Values estimated by a neural network for known or invented materials

ML-r2SCAN+rVV10 predicts that Dy3HfN4 in Cmmm has a bulk modulus B of 207 GPa.
ML-r2SCAN meta-GGA gives Mg3TiSnO7 in P1 a bulk modulus B of 162 GPa.
ML-r2SCAN meta-GGA gives Sc9BMo2Ir12 in P4/m a bulk modulus B of 208 GPa.
ML-r2SCAN+rVV10 predicts that Tm6LiSb2 in P-62m has a bulk modulus B of 61 GPa.
ML-r2SCAN+rVV10 predicts that Cu2CTe3 in Imm2 has a bulk modulus B of 64 GPa.
ML-r2SCAN+rVV10 predicts that V3Se2S2 in R-3m has a bulk modulus B of 67 GPa.
ML-r2SCAN+rVV10 gives CdZrC in P6_3/mmc a bulk modulus B of 120 GPa.
ML-r2SCAN meta-GGA gives Hf2GaC in P6_3/mmc a bulk modulus B of 149 GPa.
ML-r2SCAN meta-GGA gives Sc8Al9Cu4Sn3 in I4/mcm a bulk modulus B of 92 GPa.
ML-r2SCAN meta-GGA gives Sr15Ti16GeO48 in Fmm2 a bulk modulus B of 148 GPa.
ML-r2SCAN meta-GGA gives Cu8Ni5Pd5 in P31m a bulk modulus B of 180 GPa.
ML-DFT (PBEsol) predicts that ScIrPdGa in C2/m has a bulk modulus B of 175 GPa.
ML-r2SCAN+U predicts that LiFeSb2O7 in Pnna has a bulk modulus B of 156 GPa.
ML-r2SCAN+rVV10 predicts that BiTiTaO6 in Pna2_1 has a bulk modulus B of 153 GPa.
ML-r2SCAN meta-GGA predicts that Sc4Ag3Sn in R-3m has a bulk modulus B of 86 GPa.
ML-r2SCAN meta-GGA predicts that Pr9Ti9Mn4Rh2 in Cmcm has a bulk modulus B of 55 GPa.